Surrogate-model predictions

estimated r2SCAN+rVV10 gives Fm-3m Rh(110) on P31c Si3N4(10-10) (remark: this method failed a lab check: work of separation) an ideal work of separation of 2.83 J m⁻². estimated r2SCAN+rVV10 predicts that a rhombohedral Ti₅Al₂C₃(0001)/cubic LaMg₂(111) junction has an ideal work of separation of 2.73 J m⁻². estimated r2SCAN+rVV10 gives a tetragonal Sn(100)/rhombohedral BaNiF₆(112̄0) junction (remark: this method failed a lab check: work of separation) an ideal work of separation of 1.32 J m⁻². estimated r2SCAN+rVV10 gives a tetragonal YB₄(100)/hexagonal CaAgP(0001) junction (remark: this method failed a lab check: work of separation) an ideal work of separation of 1.66 J m⁻². estimated r2SCAN+rVV10 gives I-42d CuInTe2(110) on Pm-3m KHgF3(110) an ideal work of separation of 0.98 J m⁻². estimated r2SCAN+rVV10 predicts that an orthorhombic SrRuO₃(100)/cubic Ca(110) junction has an ideal work of separation of 3.64 J m⁻². estimated r2SCAN+rVV10 gives Pnma CaTiO3(010) on R-3m RbLaO2(10-14) an ideal work of separation of 2.3 J m⁻². estimated r2SCAN+rVV10 predicts that a tetragonal MoSi₂(001)/cubic Ar(111) junction (remark: this method failed a lab check: work of separation) has an ideal work of separation of 0.19 J m⁻². estimated r2SCAN+rVV10 predicts that a mullite-type Bi₂Al₄O₉(010)/tetragonal BaTiO₃(110) junction has an ideal work of separation of 0.64 J m⁻². estimated r2SCAN+rVV10 gives a monoclinic ZrTe₃(001)/D03 Fe₃Al(100) junction an ideal work of separation of 2 J m⁻². estimated r2SCAN+rVV10 predicts that Ru(0001) bonded to CaMoO₄(001) (remark: this method failed a lab check: a work of adhesion's change between two substrates) has an ideal work of separation of 1.07 J m⁻². estimated r2SCAN+rVV10 predicts that a hexagonal TaS₂(0001)/orthorhombic SrN₆(113) junction (remark: this method failed a lab check: work of separation) has an ideal work of separation of 0.33 J m⁻². estimated r2SCAN+rVV10 predicts that a bcc W(111)/fcc Co(111) junction has an ideal work of separation of 5.03 J m⁻². estimated r2SCAN+rVV10 predicts that an orthorhombic HfSi(001)/rhombohedral SrCN₂(112̄0) junction (remark: this method failed a lab check: work of separation) has an ideal work of separation of 1.05 J m⁻². estimated r2SCAN+rVV10 predicts that a cubic SrSe(100)/tetragonal NiF₂(100) junction has an ideal work of separation of 0.53 J m⁻². estimated r2SCAN+rVV10 gives a cubic HoTl(111)/cubic TiC(100) junction an ideal work of separation of 2 J m⁻².